ML-r²SCAN+rVV10 predicts that I4_1/amd HfSiO4(100) on Fm-3m CaSe(100) has an interface dipole of 0.55 eV.

ML-r²SCAN+rVV10 predicts that I4_1md TaP(001) on R-3c IrF3(01-12) has an interface dipole of -2.78 eV.

ML-r²SCAN+rVV10 predicts that P4/mbm V3B2(100) on P41212 SiO2(100) has an interface dipole of -1.94 eV.

ML-r²SCAN+rVV10 gives Fm-3m Rb2Te(110) on F-43m TiMoSb(110) an interface dipole of -2.14 eV.